Rough figures, taken from calculations and perturbed at random.

Checked the approximate HSE metastable donor ionization energy (0/+) for Si$_{In}$–N$_{O}$ in bixbyite In$_2$O$_3$ (Ia-3) and got about 1.0 eV.
Modelling Mg$_{Al}$–Be$_{Al}$ in wurtzite AlN with approximate HSE, one finds that the pairing energy for neutral defects (positive means attraction) is about 0.28 eV.
[approximate r2SCAN+rVV10 with HSE06 band edges] The Φ$_{Bp}$ for cubic Cu$_3$Au(110)/half-Heusler YNiSb(110) (remark: this method failed a lab check: a barrier's change between two metals on one substrate) is about 0.1 eV.
The entry for Zn0.3125Cd0.6875Te/Hg0.25Cd0.75Te on CdTe(110) records the approximate HSE06 + SOC barrier height for electrons going from Zn$_{0.3125}$Cd$_{0.6875}$Te to Hg$_{0.25}$Cd$_{0.75}$Te as -0.1 eV.
Here the ε(2-/-) − E$_v$ for V$_{O}$–Ga$_{Hf}$ in monoclinic ordered Hf$_{0.5}$Zr$_{0.5}$O$_2$ (Pc, ordered alloy phase) is given by approximate PBE0 as 5.70 eV.
In the approximate r²SCAN description of Fe in place of Ga or In at the interface of In0.25Ga0.75As on GaAs(001) (1.56×10¹⁴ per cm²), the partition energy E$_{part}$ (in In$_{0.25}$Ga$_{0.75}$As − in GaAs) is about -0.10 eV.
When Zr on Y's site next to a vacancy of Y in cubic Y2O3 (Ia-3) is treated with approximate HSE, the pairing energy for neutral defects (positive means attraction) is about 4.2 eV.
The approximate r²SCAN value of the change in the band discontinuities (Si$_{0.5}$Ge$_{0.5}$ minus silicon) for Pb in place of Ge or Si at the interface of Si0.5Ge0.5 on Si(110) (0.6×10¹⁴ per cm²) (remark: the alloy is an ordered stand-in) is about 0.00 eV.
Applied to Be in place of Ge at the interface of GaAs on Ge(001) (0.78×10¹⁴ per cm²), approximate r²SCAN gives the segregation energy relative to bulk germanium as -0.7 eV.
As for P63/mmc RhTe(10-10) on Pnma SrGd2O4(001) (remark: this method failed a lab check: a barrier's change between two metals on one substrate; 4f levels left out), the Φ$_{Bn}$ with approximate r2SCAN+rVV10 with HSE06 band edges comes out at 2.65 eV.
With exchange and correlation described by approximate HSE, the pairing energy for neutral defects (positive means attraction) for Ge$_{Si}$–F$_{O}$ in alpha-quartz SiO$_2$ (P3$_2$21) (remark: the host may rearrange around F_O(0)) is about 1.5 eV.
For a system consisting of migration of the Ar interstitial in corundum Al$_2$O$_3$ (R-3c, charge state 0) (remark: The lowest form's or the saddle's largest moves, in the smaller cell and then in HSE06, add up to over 0.8 Å, so HSE06's value is less sure), the approximate r²SCAN migration energy barrier E$_m$ parallel to the (0 0 1) plane is 1.16 eV.
With approximate r²SCAN, the ε(0/+) − E$_v$ for F$_{i}$–C$_{i}$ in 4H-SiC (remark: the host may rearrange around C_i–F_i(+1); the host may rearrange around C_i–F_i(0)) is 1.23 eV.
According to approximate r2SCAN+rVV10 with HSE06 band edges, the barrier height for electrons going from Mo$_{0.5}$W$_{0.5}$Se$_2$ to HfNI for 1L-HfNI/1L-Mo$_{0.5}$W$_{0.5}$Se$_2$ equals -0.3 eV.
Estimated energy to move the dopant from the germanium interior to the Si$_{0.5}$Ge$_{0.5}$ interior for Pb in place of Ge or Si at the interface of Si0.5Ge0.5 on Ge(001) (1.55×10¹⁴ per cm²) (remark: the alloy is an ordered stand-in) (approximate r²SCAN): about 0.03 eV.
Using approximate HSE, we find that the acceptor ionization energy (-/0) for Ti$_{Hf}$–Al$_{Si}$ in hafnon (HfSiO$_4$) is about 1.10 eV.
For a Σ3(111) grain boundary in Ir with C in hole 1, in a 2-fold cell, approximate r2SCAN (Ansatz, relaxing) gives the grain boundary segregation energy per defect as about -0.96 eV.
